Task: estimate the ML-DFT (r2SCAN) result for ZnSn (C2/m).
Answer: mean linear thermal expansion at 300 K 21.3 ppm/K

Q: What does ML-r2SCAN, quasi-harmonic to first order give for Cu2MnIn (Fm-3m)?
A: The mean linear thermal expansion at 300 K by r2SCAN is 18.9 10⁻⁶/K.

Task: estimate the ML-DFT (r2SCAN) result for Pt3Ti2Al18 (P4/mmm).
Answer: mean linear thermal expansion at 300 K 11.3 ppm/K

Task: estimate the ML-DFT (r2SCAN) result for Ca2SiO4 (P21/c).
Answer: mean linear thermal expansion at 300 K 11.4 ppm/K

Q: What does ML-DFT (r2SCAN) give for NiS (F-43m)?
A: The mean linear thermal expansion at 300 K is 5.9 ppm/K.

Q: What does ML-r2SCAN, quasi-harmonic to first order give for Cd2SnSiP4 (I-4)?
A: The mean linear thermal expansion at 300 K by r2SCAN is 5.4 10⁻⁶/K.

Q: What does ML-r2SCAN, quasi-harmonic to first order give for Sc4AuCSb (Cmcm)?
A: The mean linear thermal expansion at 300 K by r2SCAN is 10.2 10⁻⁶/K.

Task: estimate the ML-r2SCAN, quasi-harmonic to first order result for MnIn2O4 (P2/m).
Answer: mean linear thermal expansion at 300 K by r2SCAN 8.7 10⁻⁶/K

Task: estimate the ML-DFT (r2SCAN) result for NBiO4 (P2/c).
Answer: mean linear thermal expansion at 300 K 19.3 ppm/K

Task: estimate the ML-DFT (r2SCAN) result for Ba4PdAs (P2/m).
Answer: mean linear thermal expansion at 300 K 16.4 ppm/K

Q: What does ML-r2SCAN, quasi-harmonic to first order give for Ba3Te2O9 (R-3c)?
A: The mean linear thermal expansion at 300 K by r2SCAN is 16.6 10⁻⁶/K.

Task: estimate the ML-r2SCAN+rVV10 result for CsAgTe (P4/nmm).
Answer: mean linear thermal expansion at 300 K 25.2 ppm/K

Task: estimate the ML-r2SCAN, quasi-harmonic to first order result for TiCoAl5 (P4/mmm).
Answer: mean linear thermal expansion at 300 K by r2SCAN 10.1 10⁻⁶/K

Q: What does ML-r2SCAN+rVV10 give for Gd2S3 (Cmce)?
A: The mean linear thermal expansion at 300 K is 10.8 ppm/K.

Task: estimate the ML-r2SCAN+rVV10 result for TlInAsP (P6_3/mmc).
Answer: mean linear thermal expansion at 300 K 8.3 ppm/K

Task: estimate the ML-DFT (r2SCAN) result for Co2ZnGeS4 (P3).
Answer: mean linear thermal expansion at 300 K 8.2 ppm/K